ML estimates for real and hypothetical materials (not simulated directly)

According to ML-HSE06 with spin–orbit coupling, Al0.875Ga0.125Sb/GaAs0.125Sb0.875 on InAs(001) (remark: this method failed a lab check) has an electron barrier from the first layer into the second of -0.5 eV.

According to ML-r2SCAN+rVV10, amorphous Si66La21Hf13 oxide (remark: a learned potential made the glass) has a Young's modulus of 74 GPa.

According to ML-r2SCAN, Mg2TaMoO6 in P-1 has a shear modulus of 83 GPa.

At the ML-HSE06 level, amorphous Sr46Al28Si20Y6 oxide (remark: a learned potential made the glass) shows an estimated gap with tail states of 5.0 eV.

At the ML-r2SCAN level, Al3O3(PO4) in R3m shows a bulk modulus of 184 GPa.

At the ML-HSE06 level, Sb_i in InAl2Sb3 in Cc (remark: further charges may be stable) shows a transition level above valence band (+1/0) of 0.4 eV.

According to ML-r2SCAN, amorphous (SiO2)0.857(Al2O3)0.08(Y2O3)0.063 (remark: a learned potential made the glass) has a formation energy of -3.0 eV/atom.

According to ML-r2SCAN+rVV10, P-4m2 InGaAs2(112) [zincblende (110)] on Fm-3m TiC(100), fit 2 (remark: this method failed a lab check) has a work of separation of 1.0 J/m².

At the ML-r2SCAN+rVV10 level, GdV3O9 in Pnna shows a shear modulus of 27 GPa.

At the ML-r2SCAN and r2SCAN+rVV10 level, ordered BaTe0.8Se0.2 in Immm shows a static dielectric constant of 12.

According to ML-r2SCAN+rVV10, the (001) surface of AuGa5Se8 in P-42m has an ionization potential of 5.6 eV.

According to ML-r2SCAN, RuAu5 in P-62m has a shear modulus of 28 GPa.